BaGeFe2O6 (P63/mmc), (10-12) surface
functional: ML-r2SCAN+U
surface energy γ: 1.03 J m⁻²

Tl₂TeBr₂Cl₄(110) surface (I4/m)
functional: ML-r2SCAN+rVV10
surface energy γ: 0.19 J m⁻²

YCu₂P₂(0001) surface (P3̄m1)
functional: ML-r²SCAN
surface energy γ: 0.74 J m⁻²

NiOTe(101) surface (P4/nmm)
functional: ML-r²SCAN
surface energy γ: 0.30 J m⁻²